Please note that all values here are machine-learned estimates of the indicated method's results, not actual calculations or measurements. Some random noise has been added.

In the surrogate HSE06 description of a single Li interstitial bound to a monovacancy with three Si substituted in its first shell in germanium, the capture energy (drop in energy on adding one neutral interstitial to the neutral cluster) is about 1.56 eV.
The binding energy of the added interstitial that surrogate HSE06 assigns to a complex of one vacancy and one Ga on adjoining lattice sites in Si after capturing a single Cl interstitial (remark: all defects neutral) is about 4.3 eV.
The value we adopt for the surrogate HSE06 binding energy (drop in energy from two distant neutral defects to one neutral pair) of the Cl_i defect and Nb on the Si sublattice in adjacent positions in the Si (Fd-3m) lattice is about 2.9 eV.
The sequential binding energy (energy with which the preformed neutral cluster holds one further neutral interstitial) obtained with surrogate HSE06 for an extra Ni atom between lattice sites added to a vacancy decorated with four Te on adjacent substitutional sites in germanium is 1.21 eV.
We report the surrogate HSE06 stepwise interstitial binding energy for a vacant site bordered by three Be in substitutional positions in Ge (Fd-3m) with interstitial Nb attached (remark: all defects neutral) as about 1.65 eV.
Property: neutral-state binding energy; system: one Na atom in place of a host Ge atom next to an extra Cr atom between lattice sites in SiGe, ordered as zinc blende (the real alloy is random); surrogate HSE06 value: 2.5 eV.
Within surrogate HSE06, the pair binding energy (energy of the isolated neutral defects minus that of the neutral pair) for a single Y atom replacing Si and a single Pt atom replacing Si side by side in SiGe comes to 1.4 eV.
Q: What is the surrogate HSE06 defect-pair binding energy (all species neutral, positive for attraction) for the nearest-neighbour pair of the Cu-on-Ge substitution and F substituting for Ge in SiGe, ordered as zinc blende (the real alloy is random)? A: 0.8 eV.
In the surrogate HSE06 description of Cu at an interstitial site and B substituting for Ge in adjacent positions in the Ge lattice, the neutral complex binding energy is 0.85 eV.
Evaluating the defect-defect binding energy for a defect pair in Si (Fd-3m) with the O interstitial next to a single N interstitial (remark: all defects neutral) with surrogate HSE06 gives about 1.1 eV.
Going by surrogate HSE06, the neutral complex binding energy for Re at a site normally held by Si as a nearest neighbour of N at an interstitial site in SiGe should be 2.3 eV.
According to surrogate HSE06, the interstitial trapping energy for Si containing one Fe atom in an interstitial position attached to the Al3V complex (remark: all defects neutral) equals 2.00 eV.
In the case of an interstitial vanadium atom as a nearest neighbour of an extra vanadium atom between lattice sites in SiGe (remark: all defects neutral), the defect-defect binding energy from surrogate HSE06 is about 1.3 eV.
For the complex formed when Li at an interstitial site joins the dopant-decorated vacancy PV in Si (Fd-3m) (remark: all defects neutral), the stepwise interstitial binding energy expected from surrogate HSE06 is 2.40 eV.
Density functional theory with surrogate HSE06 puts the pair stabilization energy (energy saved by combining two neutral defects into a neutral complex) for Al on a host lattice site as a nearest neighbour of Ni substituting for Ge in Ge (Fd-3m) at 0.2 eV.
We report the surrogate HSE06 pair dissociation energy (energy needed to split the neutral pair into isolated neutral defects) for the 1NN complex of a substitutional Zr atom with substitutional Ru on the Ge site in Ge as 0.99 eV.
Method: surrogate HSE06; property: pair dissociation energy (energy needed to split the neutral pair into isolated neutral defects); structure: a complex of a single C interstitial and a single O atom replacing Ge at nearest-neighbour separation in SiGe, ordered as zinc blende (the real alloy is random); value: 3.1 eV.
The sequential binding energy (energy with which the preformed neutral cluster holds one further neutral interstitial) for the S interstitial attached to a vacancy decorated with three S on adjacent substitutional sites in Si, according to surrogate HSE06, is 2.47 eV.
